Machine-learning estimates, not calculations

Within ML-r2SCAN+rVV10, a Cu(100) [Fm-3m]/NaAlF₄(010) [Cmcm] stack (remark: this method failed a lab check: work of separation) is found to have a W_sep of 0.27 J/m^2.
a Pd(100) [Fm-3m]/GaS(0001) [P6₃/mmc] stack was studied in ML-r2SCAN+rVV10 (remark: this method failed a lab check: work of separation), where its W_sep equals 1.17 J/m^2.
Pa-3 CuS2(100) on P4/nmm PrOBr(001) was studied in ML-r2SCAN+rVV10 (remark: this method failed a lab check: work of separation), where its W_sep equals 0.49 J/m^2.
Within ML-r2SCAN+rVV10, P6222 TaGe2(0001) on Pm-3m ThTe(111) is found to have a W_sep of 2.51 J/m^2.
Rh(001) on HfSi2(111) (C49 structure) was studied in ML-r2SCAN+rVV10 (remark: this method has passed no lab check, and failed one on pairs that react), where its W_sep equals 5.12 J/m^2.
Within ML-r2SCAN+rVV10, a Sb(0001) [R-3m]/ScPt₃(111) [Pm-3m] stack is found to have a W_sep of 1.79 J/m^2.
a ThP(100) [Fm-3m]/Y₂BiO₂(001) [I4/mmm] stack was studied in ML-r2SCAN+rVV10, where its W_sep equals 1.45 J/m^2.
Within ML-r2SCAN+rVV10, a ScAl₃(111) [Pm-3m]/TiSi₂(001) [Fddd] stack is found to have a W_sep of 2.94 J/m^2.